Read every value below as a machine-learned estimate of what the stated method would give, not as a calculation or measurement. Some random noise has been added.

Within surrogate r2SCAN, the relaxed work of adhesion for Au(111) bonded to rhenium trioxide-type ReO3(110) with 13.9 S atoms per square nanometre in between (remark: not checked against measurements) comes to 0.1 J/m2.
Question: For the first-neighbour pair formed by interstitial O and an interstitial Mn atom in wurtzite GaN, what is the pair binding energy (energy of the isolated neutral defects minus that of the neutral pair) in surrogate HSE06? Answer: 3.11 eV.
Entry for an interstitial C atom at the Si(110) face beneath a layer of Zr3Cu4Si2 (relaxed from COD 1539121) (remark: an idealized interface): surrogate r2SCAN segregation energy per dopant atom = about -2.4 eV.
In this work, the trap binding energy (last interstitial only, all species neutral, positive if trapped) for the Pd_i defect bound to a vacancy whose nearest neighbours include one Se in germanium at the surrogate HSE06 level is about 3.0 eV.
With exchange and correlation described by surrogate r2SCAN, the relaxed adhesion energy (work per area to split the interface, minimized over which surface keeps the impurity) for the Ag(111)/Ta-ended ε-TaN-type TaN(0001) stack with F at a dose of 1.1e15 cm^-2 between the layers (remark: not checked against measurements) is about 0.04 J/m².
In the surrogate HSE06 description of one Nb atom in place of a host Ce atom paired with Fe at an interstitial site at nearest-neighbour distance in fluorite CeO2, the pair binding strength (energy by which the neutral pair lies below its separate neutral constituents) is 2.31 eV.
